K1 Se3 Te1 (space group P2_1/c, No. 14), antimony substituting for selenium by ML-HSE06 (remark: further charges may be stable) -> transition level ε(+/0) measured from the VBM 0.2 eV